Machine-learning estimates, not calculations

| Crystal | Space group | Case | Method | Result |
|---|---|---|---|---|
| 4H-SiC | P63mc | Al-on-Si substitution as a nearest neighbour of the Mg-on-C substitution | estimated HSE06 | binding energy with pair and constituents neutral 1.91 eV |
| wurtzite AlN | - | single Co interstitial in the first coordination shell of Li occupying one Al site | ML-HSE06 | pair binding energy (Li_Al(-1) + Co_i(+1) → Li_Al–Co_i(0)) 2.94 eV |
| monoclinic HfO2 | - | nearest-neighbor pair of a H_i interstitial and substitutional I on the O sublattice | estimated HSE06 | binding energy of the pair in charge state +6 -0.73 eV |
| ZrO2 | P42/nmc | As on interstitial sites carrying total charge +1, tetragonal | surrogate r2SCAN | energy barrier for diffusion (excluding formation) 1.36 eV |